glassy (SiO2)0.42(ZnO)0.35(SnO2)0.23 | ML-r2SCAN+rVV10 (remark: a learned potential made the glass) | density 4.3 g/cc
Na10CaIn8TiO20 (P2) | ML-HSE06 hybrid DFT | estimated E_gap 3.8 eV
ZnSe0.875Te0.125/GaP interface on a (001) GaAs0.3125P0.6875 substrate | ML-HSE06+SOC (remark: this method failed a lab check) | hole barrier from ZnSe0.875Te0.125 into GaP 0.0 eV
Al2(CN2)3 (R-3c), silicon at the nitrogen position | ML-DD-RSH-CAM (remark: further charges may be stable) | (0/-1) CTL above the VBM 3.9 eV
Rb2Te (111) on top of cubic GeTe (100), fit 2 | ML-r2SCAN+rVV10 with HSE06 band edges | hole barrier from Rb2Te into GeTe -0.5 eV
Pd3Ca/Al2O3 | ML-r2SCAN meta-GGA (remark: a learned potential made the glass; this method failed a lab check) | EWF 4.1 eV
amorphous Hf34La31Ni26Nb9 oxide | ML-r2SCAN with HSE06's shift (remark: a learned potential made the glass; this method failed a lab check) | estimated band gap energy by the Tauc method 4.5 eV
Cs5Nb2Te4Cl9 (Immm), chlorine vacancy, growth conditions giving the lowest defect formation energy | ML-r2SCAN+rVV10 with HSE06 band edges (remark: further charges may be stable) | defect formation energy at mid-gap 1.2 eV
SiH6Br8O5 (R3m) | ML-r2SCAN+rVV10 | effective mass (holes) 3 m0
P-6m2 WC(10-10) on I4/mcm Ir3Si(101) | ML-r2SCAN+rVV10 (remark: this method failed a lab check) | interfacial work of separation 4.9 J m⁻²
fcc tin, dilute Ru impurity | ML-r2SCAN meta-GGA | heat of solution ΔH_sol from the pure element 1.2 eV
(C2SBr7)(AsBr6) (P21/c), (1 0 -1) surface plane | ML-r2SCAN+rVV10 | surface energy per unit area 0.1 J m⁻²
Yb3In4AgAu (Pm-3m) | ML-r2SCAN meta-GGA | bulk elastic modulus 59 GPa
TaPd2Se2 (Ibam) | ML-OFR2 | estimated E_gap 0.0 eV
Y4Cu2Ga5 (P2/m), (1 1 -1) surface plane | ML-r2SCAN meta-GGA | vacuum work function 3.7 eV
SrTa4O6 (Pmm2) | ML-r2SCAN+U | bulk elastic modulus 211 GPa